Estimated by a model fitted to DFT

monoclinic ZrO2, Si on the O sublattice and the V_O defect on neighbouring sites | surrogate HSE06 | binding energy (positive if they attract) (Si_O(-2) + v_O(+2) → Si_O–v_O(0)): 2.19 eV
cubic Y2O3, complex of a C_O substitution and chlorine at an oxygen site | surrogate HSE06 | binding energy (positive if they attract) (between neutral defects): 2.52 eV
2H-WSe2, substitutional Ta on the W site directly beside substitutional Re on the W site | ML-HSE06 | association energy for Re_W(+1) + Ta_W(-1) → Re_W–Ta_W(0): 0.37 eV
4H-SiC in #186, vanadium incorporated on the C sublattice neighboring a C self-interstitial | ML-estimated HSE06 | binding energy of the complex (isolated defects minus complex) for vanadium_C^1+ + C_i^2+ -> (vanadium_C–C_i)^3+: 0.63 eV
C in Fd-3m, extra Li atom between lattice sites with P substituting for C as its nearest neighbour | surrogate HSE06 | complex binding energy for total charge 0: 2.61 eV
monoclinic HfO2 in P21/c, Be on Hf's site next to interstitial F | estimated HSE06 | defect-pair binding energy for Be_Hf(0) + F_i(-1) → Be_Hf–F_i(-1): 1.98 eV
2H-molybdenum disulphide in P6_3/mmc, No. 194, interstitial vanadium neighboring the S vacancy | estimated HSE06 | pair binding energy for neutral pair from neutral constituents (energy cost of separating the pair): 2.77 eV
α-Al2O3, first-neighbour pair formed by Sn occupying one Al site and the Ta_Al substitutional defect | estimated HSE06 | charge-neutral pair binding energy: 1.81 eV